formula, symmetry, system, theory, remark, result
PdSn4 on top of AlN(000-1), -, -, ML-r2SCAN with HSE06 band edges, this method failed a lab check, n-SBH 2.96 eV
amorphous Si85Mg12Cr3 oxide, -, -, ML-r2SCAN meta-GGA, a learned potential made the glass, static relative permittivity ε_r 4.47
amorphous Ge32Sb21Sn47, -, -, ML-r2SCAN meta-GGA, a learned potential made the glass, static relative permittivity ε_r 29.5
Ca2O6SnZr(210) surface, Fm-3m, -, ML-r2SCAN meta-GGA, -, surface energy per unit area 1.34 J m-2
CaS(100)/PbSb2O6(11-20) heterointerface, -, -, ML-r2SCAN+rVV10 with HSE06 band edges, -, valence band offset ΔE_v (positive if lower in PbSb2O6) 0.80 eV
Li2ZrF6(20-21) covered by LiCl(100), -, -, ML-r2SCAN+rVV10, this method failed a lab check, separation work 0.34 J m-2
Fe2Li2Na2O10Si3(10-1) surface, P21/c, from the bulk band edges, ML-r2SCAN+U, -, ionization potential 4.32 eV
amorphous Sb9Se17Si6Te68, -, -, ML-r2SCAN+D3, a learned potential made the glass, predicted band gap (tail states excluded) 0.99 eV
As2CdK2Zn, Ibam, Cd_K defect, ML-HSE06 hybrid DFT, further charges may be stable, transition level ε(+1/0) measured from the VBM 0.76 eV
1L WS2 in contact with Ta2Se, -, -, ML-r2SCAN+rVV10, -, unrelaxed work of separation W_sep 0.34 J m-2
Cu4Ge5Si4, I4/m, -, ML-r2SCAN meta-GGA, -, electron-phonon resistivity at 300 K 28.8 μΩ-cm
AlAs/AlAs0.6875P0.3125 on GaAs(001), -, -, ML-HSE06 + SOC, this method failed a lab check, conduction band offset ΔE_c (positive if lower in AlAs) -0.15 eV
InxAl1−xP (x = 0.625)/GaAs heterostructure on In0.3125Al0.6875P(001), -, -, ML-HSE06 + SOC, this method failed a lab check, valence band offset ΔE_v (positive if lower in GaAs) -0.62 eV
CdGa2Te4, P-421m, -, ML-r2SCAN and r2SCAN+rVV10, -, static ε_r 11.6
B8MnTi3, P6/mmm, "Vac_Ti⁰ defect, Ti-rich", ML-r2SCAN meta-GGA, -, defect formation energy 4.17 eV
P2Rh2Ti5, Cmce, -, ML-r2SCAN meta-GGA, -, predicted E_gap 0.00 eV
Be3Ca6Co12K27Ni5, P-3m1, -, ML-r2SCAN meta-GGA, -, bulk modulus 11.4 GPa
Cd2TeS, Pmc21, -, ML-r2SCAN meta-GGA, -, G-modulus 15.1 GPa
GdLaO8P2, P-3m1, -, ML-r2SCAN meta-GGA, -, effective mass of electrons 12.6 m_0
YSnTe, P4/nmm, -, ML-r2SCAN+rVV10, -, bulk modulus 63 GPa
Au4TiZn11(111) surface, I4/mmm, -, ML-r2SCAN meta-GGA, -, work function Φ 4.33 eV
1L PtS2 in contact with Au(111), -, -, ML-r2SCAN+rVV10 with HSE06 band edges, this method failed a lab check, n-SBH 0.85 eV
AlNbTi4, P3m1, "Vac_Al⁰ defect, Al-rich", ML-r2SCAN meta-GGA, -, defect formation energy 3.33 eV
P41212 TeO2(100) on P42/mnm FeGa3(111), -, -, ML-r2SCAN+rVV10, this method failed a lab check, separation work 1.48 J m-2